Machine-learning estimates for possibly hypothetical materials (not first-principles results):

We ran ML-r²SCAN+rVV10 on BaAu2SnCS3 (P1, triclinic) and found that its phonon cutoff frequency is 1134 cm⁻¹.
When Sr3ZnSN2 (P4/mmm, tetragonal) is calculated with ML-r2SCAN, the phonon cutoff frequency is 733 cm⁻¹.
We ran ML-r²SCAN+rVV10 on RbErSi2Se3S3 (P-3) and found that its phonon cutoff frequency is 586 cm⁻¹.
When PdZn(CO3)F2 (P63/m, hexagonal) is calculated with ML-r2SCAN, the phonon cutoff frequency is 1584 cm⁻¹.
We ran ML-r²SCAN+rVV10 on magnesium diiodide (MgI2) (P21/c, monoclinic) and found that its phonon cutoff frequency is 275 cm⁻¹.
When Cu2CoGe (F-43m, cubic) is calculated with ML-r2SCAN, the phonon cutoff frequency is 251 cm⁻¹.
We ran ML-r²SCAN+U on LiCa7(O2)8 (P1, triclinic) and found that its phonon cutoff frequency is 1085 cm⁻¹.
We ran ML-r2SCAN on ordered Sr0.5Ca0.5MgSi (P-3m1, trigonal) and found that its phonon cutoff frequency is 345 cm⁻¹.
We ran ML-r²SCAN+U on Mn2O3F (Amm2, orthorhombic) and found that its phonon cutoff frequency is 777 cm⁻¹.
When La6NiRe2O12 (C2/m) is calculated with ML-r²SCAN+U, the phonon cutoff frequency is 685 cm⁻¹.
When Ca2LaTaO6 (Pc) is calculated with ML-r2SCAN, the phonon cutoff frequency is 758 cm⁻¹.
We ran ML-r2SCAN on YAu2 (I4/mmm, tetragonal) and found that its phonon cutoff frequency is 175 cm⁻¹.
When In2CrTe4 (P-3m1, trigonal) is calculated with ML-r²SCAN+rVV10, the phonon cutoff frequency is 205 cm⁻¹.
We ran ML-r²SCAN+U on LaCo3O6 (C2/m, monoclinic) and found that its phonon cutoff frequency is 699 cm⁻¹.
When Ca3LaMn2W2O12 (P-1, triclinic) is calculated with ML-r²SCAN+U, the phonon cutoff frequency is 787 cm⁻¹.
When CaIrSiO6 (P-31c, trigonal) is calculated with ML-r2SCAN, the phonon cutoff frequency is 810 cm⁻¹.
When bismuth orthoborate (BiBO3) (Pnma, orthorhombic) is calculated with ML-r2SCAN, the phonon cutoff frequency is 1403 cm⁻¹.
We ran ML-r2SCAN on Ba2NiO3 (Immm, orthorhombic) and found that its phonon cutoff frequency is 610 cm⁻¹.
We ran ML-r²SCAN+rVV10 on C3H11AlFSi (C2/c, monoclinic) and found that its phonon cutoff frequency is 3193 cm⁻¹.
We ran ML-r2SCAN on cesium hydroselenate (CsHSeO4) (P212121, orthorhombic) and found that its phonon cutoff frequency is 2794 cm⁻¹.
We ran ML-r2SCAN on Ba4CaDy4Al4O17 (P2/c, monoclinic) and found that its phonon cutoff frequency is 883 cm⁻¹.
We ran ML-r²SCAN+rVV10 on AgRhSe2 (I-42d, tetragonal) and found that its phonon cutoff frequency is 261 cm⁻¹.
When ZnScInO4 (Imma, orthorhombic) is calculated with ML-r2SCAN, the phonon cutoff frequency is 653 cm⁻¹.
When PdBeP (C2, monoclinic) is calculated with ML-r2SCAN, the phonon cutoff frequency is 600 cm⁻¹.